Learned estimates of DFT results for real and hypothetical materials (not first-principles results).

We ran ML-r2SCAN with HSE06 band edges on O vacancy in Sr3HfSi2O9 (P21/c) (in the growth that favours it most) (remark: further charges may be stable) and found that its formation energy with Fermi level in mid gap is 0.3 eV.